Approximate values from a learned model for possibly hypothetical materials.

[ML-GGA-PBEsol] Y2FeC [Pmn2_1]: bulk elastic modulus = 85 GPa
[ML-r²SCAN+rVV10] amorphous silicon-carbon-hydrogen (27 at.% Si, 21 at.% C and 52 at.% H, density 2.251 g/cm³) (remark: a learned potential made the glass): ΔE_f = 0.0 eV per atom
[ML-r²SCAN] Ti2CoPt2CuZn2 [P-4m2]: plasma energy = 3.2 eV
[ML-r²SCAN+rVV10 with HSE06 band edges] I-42m Cu2ZnGeSe4(101) on Fd-3m Si(110): band offset VBM(Cu2ZnGeSe4) − VBM(Si) = -0.1 eV
[ML-r²SCAN] Y4LaRh5 [P4/mmm]: predicted VBM–CBM gap = 0.0 eV
[ML-r²SCAN] K5NbO5 [P4_1]: ε(0) = 8
[ML-HSE06 with spin–orbit coupling] interface of GaSb with In0.625Al0.125Ga0.25As0.0625P0.9375, strained to AlSb (001) (remark: this method failed a lab check): band offset VBM(GaSb) − VBM(In0.625Al0.125Ga0.25As0.0625P0.9375) = 0.7 eV
[ML-r²SCAN+rVV10 with HSE06 band edges] 1L-SnSe2 supported on HfTe2 (remark: this method failed a lab check): E_c − E_F at the interface = 0.2 eV
[ML-HSE06 with spin–orbit coupling] interface of Ga0.75Al0.25N with In0.25Al0.3125Ga0.4375N, strained to GaN (0001) (remark: this method failed a lab check): band offset VBM(Al0.25Ga0.75N) − VBM(In0.25Al0.3125Ga0.4375N) = -0.2 eV
[ML-r²SCAN] BaAlV2O8 [P-3m1], (0001) slab: r2SCAN-calculated chlorine adsorption energy ΔE_Cl = 0.5 eV
[ML-HSE06 with spin–orbit coupling] MgS0.75Te0.25/In0.5Al0.5As0.625Sb0.375 on GaAs(001) (remark: this method failed a lab check): band offset VBM(MgS0.75Te0.25) − VBM(In0.5Al0.5As0.625Sb0.375) = -1.7 eV
[ML-r²SCAN] tribarium phosphate [P-1], (001) slab, from the bulk band edges: E_vac − E_VBM = 4.9 eV
[ML-HSE] Ba3Y2O6 [I4/mmm], carbon substituting for oxygen (remark: further charges may be stable): E(0/+) - E_VBM = 2.5 eV
[ML-r²SCAN] Li3Al2Zn8B3As2S14 [Pmc2_1]: predicted VBM–CBM gap = 2.5 eV
[ML-r²SCAN+rVV10] amorphous Ti0.65Sr0.27Ta0.08O1.77 (remark: a learned potential made the glass): ΔE_f = -3.4 eV per atom
[ML-r²SCAN+rVV10] 1L-Bi2Se3 supported on As(0001): unrelaxed interfacial cleavage energy = 0.3 J m-2
[ML-r²SCAN+D4] Bi2Sb3O10 [C2]: ε(0) = 32
[ML-HSE] AgLiZn4Ga2Te8 [Pm]: formation enthalpy = -0.6 eV per atom
[an ML model of the study of adsorption in HSE06+D4 (starting from r²SCAN's structures)] Zn5Re15Ge6B9 [Cmcm], (130) slab: H adsorption energy (HSE06+D4) = -1.0 eV
[ML-DD-RSH-CAM with spin-orbit coupling] Sr2Al2SiO7 [Cmm2]: predicted VBM–CBM gap = 8.3 eV
[ML-r²SCAN+rVV10] CH3NdO7S [P4_3]: bulk elastic modulus = 52 GPa
[ML-HSE] magnesium thioaluminate [P4_2/mbc], antisite magnesium on the aluminum sublattice (remark: further charges may be stable): E(−/0) - E_VBM = 0.6 eV
[ML-r²SCAN] amorphous SiO2/HfO2 with an oxide layer of 75% Pm and 25% Sm (remark: a learned potential made the glass; this method failed a lab check; the HfO2 is largely crystalline): V_t shift = -0.54 V
[ML-r²SCAN] KSmO2 [Pbca]: formation enthalpy = -2.9 eV per atom
[ML-r²SCAN] CaMgPd2In4 [Amm2]: formation enthalpy = -0.6 eV per atom
[ML-r²SCAN with HSE06 band edges] Mg10Mn3O16 [C2/m], manganese self-interstitial (remark: further charges may be stable): E(0/+) - E_VBM = 3.6 eV
[ML-r²SCAN with HSE06 band edges] NbC on BAs(001) (remark: this method failed a lab check): E_c − E_F at the interface = 1.2 eV
[ML-r²SCAN] FeNiB [Fmmm], (111) surface: r2SCAN-calculated oxygen adsorption energy ΔE_O = -0.7 eV
[ML-r²SCAN] Sr3Pd2O5 [Immm], neutral oxygen monovacancy, O-rich: formation energy E_f = 2.8 eV
[ML-r²SCAN] amorphous lanthanum silicon oxynitride (Si/(La+Si) = 0.5, N/(N+O) = 0.36) (remark: a learned potential made the glass): formation energy E_f = -2.6 eV per atom
[ML-r²SCAN+rVV10] amorphous Sn65Bi35 oxide (remark: a learned potential made the glass): mass per unit volume = 7.3 g/cm^3
[ML-r²SCAN] CsB5O7(OH)2 [P2_1/c]: effective hole mass = 17 m₀